Estimated by a model fitted to DFT

{"formula": "Pbcn Mo₂C (010) on a Pm3̄m MgAu (111) substrate", "xc": "surrogate r²SCAN+rVV10", "work per unit area to separate the interface into two free surfaces [J m-2]": 2.8}
{"formula": "Pm3̄m HfRu (100) on a Pa3̄ CuS₂ (100) substrate", "xc": "surrogate r²SCAN+rVV10", "work per unit area to separate the interface into two free surfaces [J m-2]": 4.63}
{"formula": "Pnnm Pd₂B (110) on a P4/mcc TaTe₄ (100) substrate", "xc": "surrogate r²SCAN+rVV10", "work per unit area to separate the interface into two free surfaces [J m-2]": 1.15}
{"formula": "Pm3̄m NiAl (110) on a P6/mmm VB₂ (101̄2) substrate", "xc": "surrogate r²SCAN+rVV10", "work per unit area to separate the interface into two free surfaces [J m-2]": 3.53}